| Formula | Space group | Theory | Bulk modulus B [GPa] |
|---|---|---|---|
| Mn3Cr2C2 | C2/c, No. 15 | ML-PBEsol | 294 |